Rough figures, taken from calculations and perturbed at random

monoclinic HfO2, F_i-H_i pair | approximate HSE06 (remark: F_i–H_i can rearrange into a lower defect) | transition level above valence band (0/-2) 4.65 eV
CaF2 in Fm-3m, nearest-neighbor pair of substitutional yttrium on the calcium sublattice and an oxygen atom occupying a fluorine site | approximate HSE06 | +1/0 charge-state transition energy above the VBM 3.24 eV
4H-SiC in P63mc, Mg_Si-C_i complex | approximate HSE06 (remark: Mg_Si–C_i can rearrange into a lower defect) | (-1/-2) level measured from the valence band maximum 2.63 eV
Hf0.5Zr0.5O2 in hafnia's polar orthorhombic form, with Hf and Zr in alternate (001) planes, Al-on-Zr substitution paired with Sr at a site normally held by Hf at nearest-neighbour distance | approximate HSE06 (remark: the host may rearrange around Al_Zr–Sr_Hf(0); the host may rearrange around Al_Zr–Sr_Hf(-1)) | energy of the 0/-1 transition above the valence band top 1.43 eV
wurtzite AlN in P63mc, Li_Al-Li_Al pair | approximate HSE06 (remark: Li_Al–Li_Al can rearrange into a lower defect) | position of the -1/-2 level above the VBM 1.36 eV
wurtzite GaN, As occupying one N site and one Li atom in place of a host Ga atom on neighbouring sites | approximate HSE06 (remark: As_N–Li_Ga(+2) can rearrange into a lower defect; As_N–Li_Ga(+2) has rearranged away from the named sites; As_N–Li_Ga can rearrange into a lower defect) | transition level above valence band (+2/+1) 0.24 eV
zinc-blende GaAs, N_As-Li_i complex | approximate HSE06 (remark: the host may rearrange around N_As–Li_i(-1)) | (+1/-1) level measured from the valence band maximum 1.34 eV
θ-Al2O3 in C2/m, complex of a Ga atom occupying an Al site and substitutional N on the O sublattice | approximate HSE06 | transition level above valence band (0/-1) 2.53 eV
β-Ga2O3, nearest-neighbor pair of Zr replacing a Ga atom and Li on the Ga site | approximate HSE06 | position of the 0/-1 level above the VBM 0.92 eV